Surrogate-model predictions

When the Y_Hf-Cr_i complex in m-HfO2 is calculated with ML-predicted HSE06, the energy gain upon Y_Hf(-1) + Cr_i(+1) → Y_Hf–Cr_i(0) is 0.45 eV.
When Ba on Al's site next to interstitial O in wurtzite AlN is calculated with surrogate HSE06 (remark: shallow levels aren't counted), the position of the -1/-3 level above the VBM is 3.69 eV.
We ran ML-r2SCAN on Sr substituting Al and migrating via a Al vacancy in charge state -4 in α-Al2O3 and found that its migration enthalpy is 2.69 eV.
When a Si_Ga substitution paired with a Na_i interstitial in wurtzite GaN is calculated with surrogate HSE06, the binding energy (positive if they attract) (between neutral defects) is -0.49 eV.
When a complex of a N atom occupying a C site and Si in place of one C atom in C (Fd-3m) is calculated with ML-predicted HSE06 (remark: shallow levels aren't counted), the transition level for 0/-1 relative to the VBM is 4.3 eV.
When a single H interstitial adjacent to P occupying one Si site in c-Si is calculated with surrogate HSE06, the binding energy (positive if they attract) (between neutral defects) is 1.45 eV.
We ran estimated r2SCAN on vacancy-mediated Cl_O (V_O partner) with charge +1 in bixbyite In2O3 and found that its rate-limiting migration barrier is 2.62 eV.
We ran ML-estimated HSE06 on Sn on Zn's site next to interstitial Fe in InGaZnO4 (P2/m) (an ordered alloy) and found that its association energy for Sn_Zn(+1) + Fe_i(0) + e⁻ → Sn_Zn–Fe_i(0) is 0.27 eV.
We ran ML-predicted r2SCAN on W_Ga bound to a nearest-neighbour Ga vacancy in the -2 charge state in β-Ga2O3 and found that its rate-limiting migration barrier is 2.76 eV.
When one Al atom in place of a host Si atom and Fe at an interstitial site side by side in 4H-SiC (P63mc) is calculated with ML-predicted HSE06, the pair binding energy at total charge 0 is 0.78 eV.
We ran estimated HSE06 on a complex of selenium on the arsenic site and an extra, interstitial manganese atom in cubic GaAs and found that its binding energy (positive if they attract) (Se_As(+1) + Mn_i(0) + e⁻ → Se_As–Mn_i(0)) is 0.2 eV.
When Nb atom at an interstitial site in the +5 charge state in ZrO2 (monoclinic) is calculated with surrogate r2SCAN, the migration barrier is 2.15 eV.